Machine-learning estimates for known or invented materials (not first-principles results).

## amorphous La66Si15Sr14Zr5 oxide
ML-r²SCAN results
remark: a learned potential made the glass
static dielectric constant: 21.2

## amorphous Sc51Ga49 oxide
ML-r²SCAN results
remark: a learned potential made the glass
static dielectric constant: 15.7

## Ge47Se25Zn21P7 glass
ML-r²SCAN results
remark: a learned potential made the glass
static dielectric constant: 19.2

## amorphous Ta55Ti45 oxide
ML-r²SCAN results
remark: a learned potential made the glass
static dielectric constant: 23.2

## Ge49Se29Te22 glass
ML-r²SCAN results
remark: a learned potential made the glass
static dielectric constant: 25.7

## N47Si53 glass (ρ = 2.301 g/cm³)
ML-r²SCAN results
remark: a learned potential made the glass
static dielectric constant: 9.3

## Si0.52Y0.4B0.08O1.26N0.33 glass
ML-r²SCAN results
remark: a learned potential made the glass
static dielectric constant: 10.8

## SiO2-K2O glass (molar ratio 91.9:8.1)
ML-r²SCAN results
remark: a learned potential made the glass
static dielectric constant: 4.76

## amorphous Si90Mo10 at 2.293 g/cm³
ML-r²SCAN results
remark: a learned potential made the glass
static dielectric constant: 17.9

## Ga2O3-SiO2-ZnO glass (molar ratio 55:27.9:17.1)
ML-r²SCAN results
remark: a learned potential made the glass
static dielectric constant: 9.8

## B2O3-Li2O-Al2O3 glass (molar ratio 63:32:5)
ML-r²SCAN results
remark: a learned potential made the glass
static dielectric constant: 5.33

## amorphous Ti61Si23Mg9Al7 oxide
ML-r²SCAN results
remark: a learned potential made the glass
static dielectric constant: 16.1

## amorphous Fe61Ba29B10 oxide
ML-r²SCAN results
remark: a learned potential made the glass
static dielectric constant: 12.7

## SnO2-MgO-In2O3-ZnO glass (molar ratio 61:19.3:7:12.8)
ML-r²SCAN results
remark: a learned potential made the glass
static dielectric constant: 14.3

## amorphous Ge29Ga5Se66
ML-r²SCAN results
remark: a learned potential made the glass
static dielectric constant: 8.9

## SnO2-Al2O3 glass (molar ratio 98:2)
ML-r²SCAN results
remark: a learned potential made the glass
static dielectric constant: 14.6

## amorphous La89N11 oxide
ML-r²SCAN results
remark: a learned potential made the glass
static dielectric constant: 25.9

## amorphous Hf95Mg5 oxynitride with 15% N
ML-r²SCAN results
remark: a learned potential made the glass
static dielectric constant: 20.9

## Se69Sn31 glass
ML-r²SCAN results
remark: a learned potential made the glass
static dielectric constant: 16.1

## Lu2O3-ZnO-Bi2O3-B2O3 glass (molar ratio 55.9:30.5:9.3:4.2)
ML-r²SCAN results
remark: a learned potential made the glass
static dielectric constant: 16.5

## La2O3-ZrO2 glass (molar ratio 58.7:41.3)
ML-r²SCAN results
remark: a learned potential made the glass
static dielectric constant: 26.0

## Hf0.58Al0.31Zr0.11O1.21N0.42 glass
ML-r²SCAN results
remark: a learned potential made the glass
static dielectric constant: 19.0

## amorphous Si66Zr18La16 oxide
ML-r²SCAN results
remark: a learned potential made the glass
static dielectric constant: 8.8

## Zr0.67Y0.21La0.12O0.9N0.62 glass
ML-r²SCAN results
remark: a learned potential made the glass
static dielectric constant: 26.1